ML estimates for known or invented materials (not first-principles results)

We ran ML-r²SCAN on the V_Ba^× defect in tetragonal BaMnAsF (space group #129) (barium chemical potential at its upper limit) and found that its E_form is 5.53 eV.